README: all listed values are machine-learned estimates of what the stated method would give and should not be cited as calculations or measurements. Some random noise has been added.

Turning to the Sn_Si substitutional defect at the plane of contact between TaAl$_{3}$ and Si(100) (remark: an idealized interface), the surrogate r2SCAN best-site segregation energy amounts to about 0.1 eV.
For Cd(0001) in contact with BaWO$_{4}$(001) (scheelite type) across an interface containing O at 0.20 monolayer coverage (remark: this method failed a lab check: a work of adhesion's change between two substrates), the relaxed separation energy per unit area expected from surrogate r2SCAN+rVV10 is 0.6 J/m2.
For the Cr–O complex (Crᵢ–Oᵢ) in diamond-cubic Ge, the surrogate HSE06 Eb (positive = bound) for neutral pair from neutral constituents is about 0.99 eV.
If you need the complex binding energy (positive if bound) for neutral defects for Te_O–Te_O in fluorite CeO2, surrogate HSE06 gives 0.7 eV.
Modelling a film of Ag(111) on HfO$_{2}$(101) (tetragonal zirconia structure) with C at a dose of 8.9e14 cm^-2 at the interface (remark: this method failed a lab check: a work of adhesion's change between two substrates) with surrogate r2SCAN+rVV10, one finds that the work of separation after relaxation is 0.4 J/m2.
Result for substitutional C at the plane of contact between Zr$_{5}$Ge$_{3}$ (Mn5Si3 type) and Si(110) (remark: an idealized interface), surrogate r2SCAN level, dopant segregation energy (best interface site relative to the semiconductor interior, negative if the interface is preferred): -1.15 eV.
Q: What is the surrogate r2SCAN best-site segregation energy (interface minus semiconductor interior) for one Co atom in an interstitial position at the interface of TiCu on Si(100) (remark: an idealized interface)? A: -2.8 eV.
